Surrogate-model predictions

[ML-predicted r2SCAN+rVV10] cubic SrHg(110) on fcc Pd(110): interface separation energy = 3.3 J/m^2
[ML-predicted r2SCAN+rVV10] tetragonal Sn(100) on orthorhombic Pt2Ge3(100): interface separation energy = 2 J/m^2
[ML-predicted r2SCAN+rVV10] orthorhombic Ir3Si4(100) on trigonal Ni2In3(0001): interface separation energy = 2.5 J/m^2
[ML-predicted r2SCAN+rVV10] mullite-type Bi2Al4O9(010) on trigonal BaMg2Bi2(10-11): interface separation energy = 0.7 J/m^2
[ML-predicted r2SCAN+rVV10] orthorhombic Y3Ge5(010) on trigonal SiTe2(10-10): interface separation energy = 1.3 J/m^2
[ML-predicted r2SCAN+rVV10] tetragonal MnAl(001) on paraelectric BaAl2O4(0001) (remark: this method failed a lab check: work of separation): interface separation energy = 1.6 J/m^2
[ML-predicted r2SCAN+rVV10] hexagonal NiAs(10-11) on tetragonal SrGa4(103): interface separation energy = 1.8 J/m^2
[ML-predicted r2SCAN+rVV10] Cu(111) bonded to Sr-terminated SrVO3(001) (remark: this method has passed no lab check, and failed one on pairs that react): work of interfacial separation per unit area = 1 J/m^2
[ML-predicted r2SCAN+rVV10] hexagonal NbN(10-10) on tetragonal BaZrN2(001) (remark: this method failed a lab check: work of separation): interface separation energy = 1.2 J/m^2
[ML-predicted r2SCAN+rVV10] δ-Ni2Si(001) on WC-type ZrTe(10-11): interface separation energy = 3.2 J/m^2
[ML-predicted r2SCAN+rVV10] L12 Ni3Si(110) on cubic V3Si(110): interface separation energy = 5.8 J/m^2
[ML-predicted r2SCAN+rVV10] orthorhombic ZrPtGe(100) on monoclinic Pd7Se2(001): interface separation energy = 4.2 J/m^2